VSn2–GaN(0001) interface
functional: ML-r2SCAN with HSE06 band edges
remark: this method failed a lab check
Ec − EF at the interface: 0.57 eV

monoclinic GdY3Ac4O12 (Pm, monoclinic)
functional: ML-r2SCAN+U
electron effective mass: 1.15 m0

hexagonal Sr4Mo3Ge3O15 (P63/m, hexagonal)
functional: ML-r2SCAN meta-GGA
formation enthalpy: -2.40 eV per atom

amorphous As29Te62S9
functional: ML-r2SCAN with HSE06's shift
remark: a learned potential made the glass; this method failed a lab check
estimated Tauc gap energy ET: 0.68 eV